Machine-learning estimates, not calculations

We ran surrogate r²SCAN+rVV10 on rhombohedral B13C2(0001) covered by hexagonal WC(10-10) and found that its work per unit area to separate the interface into two free surfaces is 4.33 J/m2. When anti-ThCr2Si2-type Gd2BiO2(001) covered by FeB-type TiB(001) is calculated with surrogate r²SCAN+rVV10, the work per unit area to separate the interface into two free surfaces is 2.87 J/m2. When Sn(100) on SrO(001) (rock salt structure) is calculated with surrogate r²SCAN+rVV10 (remark: this method failed a lab check: a work of adhesion's change between two substrates), the reversible work per unit area to separate the interface into two free surfaces is 0.67 J/m2. We ran surrogate r²SCAN+rVV10 on orthorhombic PdGe(111) covered by orthorhombic Y4C5(110) and found that its work per unit area to separate the interface into two free surfaces is 2.15 J/m2. When face-centered cubic Pt(110) covered by hexagonal AuSn(10-11) is calculated with surrogate r²SCAN+rVV10, the work per unit area to separate the interface into two free surfaces is 3.2 J/m2. We ran surrogate r²SCAN+rVV10 on orthorhombic NiSi(001) covered by hexagonal NbAu2(10-10) and found that its work per unit area to separate the interface into two free surfaces is 3.88 J/m2. When monoclinic Ba2ZnO3(001) covered by cubic ZrRh3(110) is calculated with surrogate r²SCAN+rVV10 (remark: this method failed a lab check: work of separation), the work per unit area to separate the interface into two free surfaces is 1.71 J/m2. We ran surrogate r²SCAN+rVV10 on cubic GaP(100) covered by face-centered cubic Pt(100) (remark: this method failed a lab check: work of separation) and found that its work per unit area to separate the interface into two free surfaces is 4.13 J/m2. When rhombohedral Pd20Te7(11-20) covered by L12 TmIn3(110) is calculated with surrogate r²SCAN+rVV10, the work per unit area to separate the interface into two free surfaces is 2.59 J/m2. When Fm-3m ZrO2(110) on Fd-3m Ge(110) is calculated with surrogate r²SCAN+rVV10, the work per unit area to separate the interface into two free surfaces is 1.15 J/m2. We ran surrogate r²SCAN+rVV10 on cubic LaRu2(110) covered by hexagonal Ru(0001) and found that its work per unit area to separate the interface into two free surfaces is 4.1 J/m2. We ran surrogate r²SCAN+rVV10 on trigonal Li2ZrF6(10-10) covered by tetragonal Mn2Au(001) (remark: this method failed a lab check: work of separation) and found that its work per unit area to separate the interface into two free surfaces is 0.63 J/m2. We ran surrogate r²SCAN+rVV10 on Pm-3m Ni3Ge(100) on C2/m ZnV2O6(10-1) (remark: this method failed a lab check: work of separation) and found that its work per unit area to separate the interface into two free surfaces is 1.94 J/m2. When Be(0001) on ScPO4(100) (zircon structure) is calculated with surrogate r²SCAN+rVV10 (remark: this method failed a lab check: a work of adhesion's change between two substrates), the reversible work per unit area to separate the interface into two free surfaces is 0.5 J/m2. We ran surrogate r²SCAN+rVV10 on rhombohedral BaTiF6(10-10) covered by tetragonal Mo5Ge3(110) (remark: this method failed a lab check: work of separation) and found that its work per unit area to separate the interface into two free surfaces is 0.75 J/m2. When tetragonal InGaSb2(100) [zincblende (110)] covered by cubic SnF3(110) is calculated with surrogate r²SCAN+rVV10, the work per unit area to separate the interface into two free surfaces is 0.47 J/m2.